Estimated by a model fitted to DFT

Formula; Space group; System; Functional; Remark; Result
diamond cubic Si; Fd-3m; Cu on Si's site next to Cu on Si's site; ML-estimated DFT-HSE06; shallow levels aren't counted; E_CBM - E(0/-) 0.62 eV
monoclinic HfO₂; -; N in an interstitial position paired with a Hf vacancy; surrogate DFT-HSE06; shallow levels aren't counted; E_CBM - E(3-/5-) 1.44 eV
alpha-Al₂O₃; -; substitutional K impurity at the Al site paired with a substitutional C impurity at the O site; surrogate DFT-HSE06; shallow levels aren't counted; E_CBM - E(6+/5+) 7.94 eV
wurtzite AlN; P63mc; As on N's site next to a vacancy of Al; ML-predicted DFT-HSE06; shallow levels aren't counted; E_CBM - E(-/2-) 2.04 eV
2H-MoS2; P63/mmc; Al on Mo's site next to interstitial Cu; ML-estimated DFT-HSE06; shallow levels aren't counted; E_CBM - E(0/-) 1.38 eV